# Approximate values from a learned model (not calculations)

[ML-r2SCAN+rVV10] C7H6N2O2Ta (Pna21, orthorhombic): hole mass = 6.5 m_e
[ML-r2SCAN] barium mercury aluminum silicide Ba4Hg3Al4Si16 (P-43n, cubic): shear modulus = 44.0 GPa
[ML-r2SCAN+U] As2Ge2O7 (Fd-3m, cubic), T = 300 K: isotopically pure lattice thermal conductivity = 2.20 W/(m K)
[ML-r2SCAN+rVV10] 1L-GeS in contact with CuZn(110): unrelaxed work of separation = 0.93 J/m²